{"compound": "Hg₆Ge₃Br₆Cl₄F₂", "space_group": "P2₁/c", "method": "ML-r²SCAN", "E_form [eV atom⁻¹]": -0.82}
{"compound": "Pm-3m TbHg(100) on I41/a BaMoO4(101), fit 2", "method": "ML-r²SCAN+rVV10 with HSE06 band edges", "remark": "this method failed a lab check; 4f levels left out", "n-type barrier height [eV]": 0.25}
{"compound": "Hf₄FeC₃P₂", "space_group": "P2₁/m", "method": "ML-r²SCAN", "E_form [eV atom⁻¹]": -0.96}
{"compound": "IrLu gate electrode on Al₂O₃, interfacial oxygen 7 nm⁻²", "method": "ML-r²SCAN", "remark": "a learned potential made the glass; this method failed a lab check", "WF_eff [eV]": 4.08}
{"compound": "MgBeS₂", "space_group": "I4̄2d", "system": "lithium replacing magnesium", "method": "ML-HSE06", "remark": "further charges may be stable", "acceptor ionization energy (0/1-) [eV]": 0.71}
{"compound": "Ge₂₆.₆Mg₁₁.₉O₅₄.₁N₇.₄ glass", "method": "ML-r²SCAN", "remark": "a learned potential made the glass", "predicted electronic band gap taking tail states into account [eV]": 2.97}
{"compound": "Bi2YGdO6", "space_group": "P21/c", "method": "ML-r²SCAN", "rigidity modulus [GPa]": 51}
{"compound": "orthorhombic BaAu₂P₄ (011) on top of monoclinic Lu₂WO₆ (100)", "method": "ML-r²SCAN+rVV10", "remark": "this method failed a lab check", "ideal work of separation (W_sep) [J/m²]": 1.09}
{"compound": "RbAgCl₂", "space_group": "Cmcm", "method": "ML-r²SCAN+rVV10", "E_form [eV atom⁻¹]": -1.47}
{"compound": "Co₅Rh₂", "space_group": "C2/c", "system": "(1 1 1̄) slab", "method": "ML-RPBE", "CO adsorption energy using the revised PBE functional of Hammer, Hansen and Nørskov [eV]": -1.60}
{"compound": "Ti₂PdC", "space_group": "Cmcm", "system": "(1 1 0) slab", "method": "ML-r²SCAN", "E_vac − E_F [eV]": 3.91}
{"compound": "YZrWOs₃", "space_group": "P6₃mc", "system": "(112̄2) slab", "method": "ML-r²SCAN", "surface formation energy [J/m²]": 2.55}
{"compound": "Nb₃Au gate electrode on HfO₂", "method": "ML-r²SCAN", "remark": "a learned potential made the glass; this method failed a lab check", "WF_eff [eV]": 3.85}
{"compound": "CsSnPS4", "space_group": "C2/c", "method": "ML-HSE06", "predicted energy gap [eV]": 2.58}
{"compound": "BaRuO₄", "space_group": "P2₁/c", "method": "ML-r²SCAN+U and HSE06", "static relative permittivity": 12.0}
{"compound": "In₂SnSe₄", "space_group": "Cc", "method": "ML-r²SCAN and r²SCAN+rVV10", "electronic contribution to the dielectric constant": 8.6}
{"compound": "YSi4Te6W4", "space_group": "R3", "method": "ML-r²SCAN", "CBM effective mass [m_e]": 0.98}
{"compound": "LaY₀.₇₅Al₀.₂₅O₃/BaTiO₃ (substrate: PbSnO₃(001))", "method": "an ML model of a dielectric-dependent hybrid + spin-orbit coupling", "remark": "this method failed a lab check", "VBO (first layer − the second layer) [eV]": -0.37}
{"compound": "Ni₂NbSn", "space_group": "P6₃/mmc", "method": "ML-r²SCAN", "room-temperature resistivity [μΩ cm]": 79}
{"compound": "film of tetragonal Na₂HgO₂ (001) on tetragonal GeO₂ (100)", "method": "ML-r²SCAN+rVV10 with HSE06 band edges", "VBO (film − the substrate) [eV]": 3.25}
{"compound": "Zr₁₀In₃Sn₃", "space_group": "P6̄2m", "method": "ML-r²SCAN+rVV10, quasi-harmonic to first order", "direction-averaged linear expansion coefficient α_L(300 K) computed with the r2SCAN functional [ppm/°C]": 7.9}
{"compound": "Ru(0001) on SnO2(100) (rutile structure)", "method": "ML-r²SCAN+rVV10 with HSE06 band edges", "n-type barrier height [eV]": 0.06}
{"compound": "La₃Sn₄Si₂N₁₁", "space_group": "P4bm", "method": "ML-r²SCAN", "rigidity modulus [GPa]": 65}
{"compound": "I-42d CuGaS2(110) on P63/mmc WSe2(0001)", "method": "ML-r²SCAN+rVV10 with HSE06 band edges", "VBO (film − the substrate) [eV]": -0.84}
{"compound": "K₃AcNp₂Se₆", "space_group": "P3̄m1", "method": "ML-r²SCAN+rVV10", "CBM effective mass [m_e]": 0.54}
{"compound": "Y12Bi7Sb", "space_group": "Fmmm", "system": "(010) surface", "method": "ML-r²SCAN", "E_vac − E_F [eV]": 3.52}
{"compound": "Sr2HfBeS5", "space_group": "Cmc21", "method": "ML-r²SCAN+rVV10", "hole effective mass m_h* [m_e]": 1.12}
{"compound": "Cu2Al2Ge3P4Se4", "space_group": "P-4", "method": "ML-HSE06", "predicted energy gap [eV]": 1.37}
{"compound": "B-Hf-Al-O glass (cation ratio B:Hf:Al = 61:35:4)", "method": "ML-r²SCAN", "remark": "a learned potential made the glass", "static k value": 8.5}
{"compound": "TcTi gate electrode on HfO₂, interfacial oxygen 2 nm⁻²", "method": "ML-r²SCAN", "remark": "a learned potential made the glass", "unrelaxed W_sep [J/m²]": 3.47}
{"compound": "S-Ge-Sb glass (21 at.% Ge and 13 at.% Sb, balance S)", "method": "ML-r²SCAN+D3", "remark": "a learned potential made the glass", "formation energy per atom (ΔE_f) [eV atom⁻¹]": -0.25}
{"compound": "LiTaS₂", "space_group": "P6₃/mmc", "method": "ML-r²SCAN", "CBM effective mass [m_e]": 0.57}